The following values are all machine-learning estimates of the named functional's results, rather than calculations or measurements. Some random noise has been added.

The table lists the estimated r2SCAN+rVV10 relaxed work of separation for In(101) on Ta2O5(111) (B-type pentoxide structure) with S at 0.90 monolayer coverage between them (remark: this method failed a lab check: a work of adhesion's change between two substrates) as 0.4 J/m².
The estimated r2SCAN+rVV10 work of separation (relaxed, with the impurity staying on whichever surface gives the lower energy) for wurtzite-type ZnO(10-10) coated with Li(110), with an amount of H equivalent to 0.42 ML at the boundary (remark: this method failed a lab check: a work of adhesion's change between two substrates) is about 1.76 J/m2.
Estimated work of separation after relaxation for the Cu3Au(111)/MgO(001) (rock salt structure) interface after the addition of 11.4 Cl atoms per square nanometre (remark: not checked against measurements) (estimated r2SCAN): 0.3 J/m2.
For a system consisting of Cu(001) in contact with rock salt-type VN(110) across an interface containing 5.6 atoms of B per square nanometre (remark: not checked against measurements), the estimated r2SCAN separation energy per unit area (after relaxation, impurity kept on the side that minimizes the energy) is 2.47 J/m2.
For RuAl(110) deposited over N impurities at 7.3e14 cm⁻² on Si3N4(10-10) (β-silicon nitride structure) (remark: not checked against measurements), the relaxed separation work expected from estimated r2SCAN is 1.9 J/m2.
